ML-HSE06+SOC predicts that the interface of In₀.₃₁₂₅Al₀.₆₈₇₅As₀.₅P₀.₅ with In₀.₂₅Al₀.₇₅As₀.₈₇₅Sb₀.₁₂₅, strained to InAs (001) (remark: this method failed a lab check) has an electron barrier from the first layer into the second of 0.16 eV.
ML-r2SCAN+U gives Co₂As₂O₅ (space group C2) a mean electron effective mass of 4.5 electron masses.
ML-r2SCAN+rVV10 gives I41/amd Sn(100) on Fm-3m La(100) (remark: this method failed a lab check) a work of separation of 2.16 J/m².
ML-r2SCAN+rVV10 gives a-ZnSnGaInOx (Zn:Sn:Ga:In = 63:18:12:7) (remark: a learned potential made the glass) a Young's modulus of 106 GPa.
ML-r2SCAN+rVV10 gives RbSc11P3 (space group C2/m) a bulk modulus of 47.0 GPa.
ML-r2SCAN+rVV10 with HSE06 band edges gives a S_Mg center in MgBe₃S₄ (space group P-43m) (remark: further charges may be stable) a transition level above valence band (+1/0) of 1.19 eV.
ML-r2SCAN gives a-AlSiMgOx (Al:Si:Mg = 50:38:12) (remark: a learned potential made the glass) an estimated gap with tail states of 4.33 eV.
ML-r2SCAN gives a neutral V_N center in Ti₉In₄NiHN₇ (space group P4/mmm) (N-rich limit) a formation energy of 2.98 eV.
ML-r2SCAN gives Sr₆Pd₂Pb (space group Immm) a plasma frequency of 1.73 eV.
ML-r2SCAN+rVV10 gives a-Al–Se–S (21 at.% Al, 60 at.% Se and 19 at.% S) (remark: a learned potential made the glass) a formation energy of -0.39 eV/atom.
ML-r2SCAN gives amorphous Ga64Sb19In17 oxide (remark: a learned potential made the glass) a static dielectric constant of 12.8.
ML-r2SCAN gives ErZnGe (space group P63/mmc) a plasma frequency of 2.84 eV.